Values estimated by a neural network

We ran ML-r2SCAN+rVV10 on F-43m AlSb(110) on P42/mnm SnO2(100), fit 2 (remark: this method failed a lab check) and found that its work of separation is 1.53 J/m².
We ran ML-r2SCAN+rVV10 on 1L zirconium triselenide supported on copper (100) and found that its unrelaxed work of separation is 1.57 J/m².
When NbYNi$_2$C$_2$ (space group Cm) is calculated with ML-DFT (r2SCAN), the predicted band gap is 0.00 eV.
When GaSiSbTe glass (atomic ratio Ga:Si:Sb:Te = 22:12:36:30) is calculated with ML-r2SCAN+rVV10 (remark: a learned potential made the glass), the formation energy is -0.03 eV/atom.